Output of a DFT surrogate for possibly hypothetical materials:

Compound, Symmetry, System, Theory, Remark, Result
"a-C-B-Si (40 at.% B and 14 at.% Si, balance C, density 2.455 g/cm³)", -, -, ML-r2SCAN+rVV10, a learned potential made the glass; the potential biases the coordination, average atomic coordination 4
barium calcium magnesium germanide BaCa12Mg3Ge8, "I-4, #82", -, ML-r²SCAN, -, max. shear d coefficient 9 pC/N
CaB2C2, "Cmce, #64", point defect V(Ca), ML-HSE06, further charges may be stable, E_CBM - E(0/−1) 1.2 eV
Eu2SrSb2Ge, "Pbcn, #60", -, ML-r²SCAN, -, imaginary dielectric function ε2 (interband only) at 0.75 eV 12
HfAl, Pm-3m, -, ML-r²SCAN, -, real dielectric function ε1(633 nm) 0
bismuth indium selenide BiInSe2, "R-3m, #166", -, ML-r²SCAN, -, centroid of the phonon DOS 83 1/cm
yttrium indium oxide YInO2, "C2/m, #12", -, ML-r2SCAN+rVV10, -, spin-orbit-corrected cohesive energy E_coh 5.8 eV atom⁻¹
In2TeSe6, Pnnm, at 300 K, ML-r²SCAN, -, 50% quantile of the κL-weighted phonon frequency distribution 27 1/cm
barium holmium oxide Ba3Ho4O9, "R32, #155", "(0001) surface plane, from the bulk band edges", ML-r²SCAN, 4f levels left out, CBM depth below vacuum -1.4 eV
Sc2Os3In intermetallic, "P6_3/mmc, #194", -, ML-r²SCAN, -, width of the hyperbolic frequency range 0.00 eV
strontium iron iridium germanide SrFeIrGe2, "I-4m2, #119", "neutral point defect V(Fe), Fe-rich conditions", ML-r²SCAN, -, change in total magnetic moment 3.2 μ_B
MgOAl2, "Pbcn, #60", -, ML-r2SCAN+rVV10, -, net magnetic moment μ 0.00 μB/atom